Machine-learning estimates, not calculations

Calculations on the In_Ga–V_Ga complex in GaN with surrogate HSE06 yield a binding energy (positive = bound) for EF at midgap of 0.14 eV.
Calculations on interstitial Li next to interstitial O in zinc-blende InP in F-43m with surrogate HSE06 yield a binding energy (positive = bound) for (Li_i-O_i)⁺¹ from Li_i⁺¹ + O_i⁰ of 0.28 eV.
With ML-estimated HSE06, we obtain for Be on C's site next to F on Si's site in 4H-SiC in P63mc a binding energy (positive = bound) for (Be_C-F_Si)⁻² from Be_C⁻² + F_Si⁰ of 2.63 eV.
Calculations on the Sn_Si–Zn_Si complex in beta-Si3N4 with ML-HSE06 yield a binding energy (positive = bound) for (Sn_Si-Zn_Si)⁻⁴ from Sn_Si⁻² + Zn_Si⁻² of -1.47 eV.
Calculations on the N_As–Na_Ga complex in GaAs with estimated HSE06 yield a binding energy (positive = bound) for (N_As-Na_Ga)⁻¹ from N_As⁰ + Na_Ga⁻¹ of 0.98 eV.
With ML-HSE06, we obtain for Sn on Ge's site next to Ta on Ge's site in rutile GeO2 in P42/mnm a binding energy (positive = bound) for neutral pair from neutral constituents of 0.03 eV.
With ML-HSE06, we obtain for the Fe_Al–Zn_Al complex in θ-Al2O3 a binding energy (positive = bound) for (Fe_Al-Zn_Al)⁺² from Fe_Al⁺¹ + Zn_Al⁺¹ of 0.03 eV.
Calculations on Ti on Hf's site next to interstitial Ni in monoclinic HfO2 in P21/c with surrogate HSE06 yield a binding energy (positive = bound) for (Ti_Hf-Ni_i)⁻² from Ti_Hf⁻² + Ni_i⁰ of 0.66 eV.
With surrogate HSE06, we obtain for Sb on Ga's site next to interstitial F in β-Ga2O3 in C2/m a binding energy (positive = bound) for (Sb_Ga-F_i)⁺² from Sb_Ga⁺² + F_i⁰ of 0.03 eV.
Calculations on the Be_Zr–Fe_Zr complex in monoclinic ZrHfO4 in Pc (ordered alloy phase) with ML-HSE06 yield a binding energy (positive = bound) for (Be_Zr-Fe_Zr)⁰ from Be_Zr⁰ + Fe_Zr⁰ of 0.79 eV.
With estimated HSE06, we obtain for the Au_Si–Co_i complex in Si a binding energy (positive = bound) for neutral pair from neutral constituents of 1.45 eV.
With ML-estimated HSE06, we obtain for the Sb_Ge–Cl_i complex in Ge a binding energy (positive = bound) for neutral pair from neutral constituents of 0.34 eV.
Calculations on the P_Si–Y_Si complex in α-quartz SiO2 in P3221 with ML-predicted HSE06 yield a binding energy (positive = bound) for (P_Si-Y_Si)⁻² from P_Si⁻¹ + Y_Si⁻¹ of 0.35 eV.
With surrogate HSE06, we obtain for the Ba_In–Co_i complex in CuAu-I ordered GaInAs2 (ordered alloy phase) a binding energy (positive = bound) for (Ba_In-Co_i)⁰ from Ba_In⁻¹ + Co_i⁺¹ of 0.5 eV.
Calculations on the Fe_i–Ni_i complex in c-BN with surrogate HSE06 yield a binding energy (positive = bound) for (Fe_i-Ni_i)⁺² from Fe_i⁺¹ + Ni_i⁺¹ of -0.24 eV.
Calculations on the Cu_i–F_i complex in cubic diamond (C) with ML-predicted HSE06 yield a binding energy (positive = bound) for (Cu_i-F_i)⁻¹ from Cu_i⁰ + F_i⁻¹ of 0.62 eV.